A fitted model's guesses (not simulated directly):

Q: What does ML-RPBE give for a (001)-oriented surface of Ga$_2$Mg$_6$Ba in P4/mmm, No. 123?
A: The adsorption energy of H by RPBE is -0.04 eV.